compound, space group, method, result
Ba₁₀Mg₄FeMo₅O₃₀, No. 2, ML-r2SCAN+U, hole mass 15.1 m_e
K₂Mg₃SiAs₄, No. 21, ML-r2SCAN+rVV10, hole mass 0.79 m_e
ordered Ag₂Hf₀.₅Ti₀.₅Se₃, No. 143, ML-r2SCAN+rVV10, hole mass 0.62 m_e
Al(SO₄)F, No. 15, "ML-r2SCAN+rVV10, averaged at 300 K", mean hole mass 3.3 mₑ
zinc silicon phosphide, No. 122, ML-r²SCAN, hole mass 0.45 m_e
Zn₂S₃, No. 8, ML-r2SCAN+rVV10, hole mass 0.99 m_e
BaCdMnTe3, Cmcm, ML-r²SCAN, hole mass 0.92 m_e
Cd₃TeO₅, No. 12, ML-r²SCAN, hole mass 1.54 m_e
bismuth titanate, No. 12, ML-r²SCAN, hole mass 1.96 m_e
CsPrS₂, No. 194, ML-r2SCAN+rVV10, hole mass 1.42 m_e
BaPbAl4O2(BO3)4, P21/m, ML-r²SCAN, hole mass 12.1 m_e
AsSbO₄, No. 109, ML-r²SCAN, hole mass 0.86 m_e
Ba₃Sr₁₁Te₂Se₆S₆, No. 166, ML-r2SCAN+rVV10, hole mass 0.81 m_e
Li4AgI3Br2, Pna21, ML-r2SCAN+rVV10, hole mass 2.22 m_e
Ta3Mo2PO16, C2/m, ML-r2SCAN+rVV10, hole mass 5.5 m_e
Pb₂HfO₄, No. 41, ML-r²SCAN, hole mass 1.29 m_e
ordered USI₀.₅Br₀.₅, No. 44, ML-r2SCAN+rVV10, hole mass 8.9 m_e
Zr₂Rh₂BiSb, No. 6, ML-r²SCAN, hole mass 0.64 m_e
PdSiS₃, No. 12, ML-r²SCAN, hole mass 1.79 m_e
CsNp₃O₉, No. 2, ML-r2SCAN+U, hole mass 14.6 m_e
Rb₂LaYW₄O₁₆, No. 4, ML-r²SCAN, hole mass 7.9 m_e
Rb₂KIrF₆, No. 225, ML-r²SCAN, hole mass 21.4 m_e
LiTmS2, R-3m, ML-r²SCAN, hole mass 0.92 m_e
LiC₂O₃N₂H₃, No. 11, ML-r²SCAN, hole mass 3.6 m_e
Na₂HfSc₂Se₉S, No. 186, ML-r2SCAN+rVV10, hole mass 0.98 m_e
C₂₆H₃₈CuN₄O₈, No. 5, ML-r2SCAN+rVV10, hole mass 23.7 m_e
Sr2ZrTiO6, I4/m, ML-r²SCAN, hole mass 2.33 m_e
MgZn₂P₂, No. 137, ML-r2SCAN+rVV10, hole mass 0.54 m_e
Na₂BaI₄, No. 65, ML-r2SCAN+rVV10, hole mass 1.71 m_e
Ba₇Sc₆Al₂O₁₉, No. 194, ML-r²SCAN, hole mass 2.35 m_e
NaAcF4, P4/mmm, ML-r²SCAN, hole mass 3.3 m_e
Co2Ge3Se3, R-3, ML-r²SCAN, hole mass 0.238 m_e